Machine-learning estimates, not calculations

{"compound": "rutile germanium(IV) oxide", "space_group": "P4_2/mnm, no. 136", "system": "substitutional As impurity at the Ge site complexed with a substitutional Sc impurity at the Ge site (As_Ge–Sc_Ge)", "method": "ML-DFT-HSE06", "remark": "shallow levels aren't counted", "(0/+1) CTL below the CBM [eV]": 3.51}